| Formula | Symmetry | Functional | Remark | Result |
|---|---|---|---|---|
| a-Ti0.47Pb0.23Ge0.23Ba0.07Ox | - | ML-r2SCAN+rVV10 | a learned potential made the glass | formation energy relative to the pure elements -2.60 eV/atom |
| Zr4Cu3P8 | P-4m2 | ML-r2SCAN meta-GGA | - | room-temperature resistivity 21.9 μΩ-cm |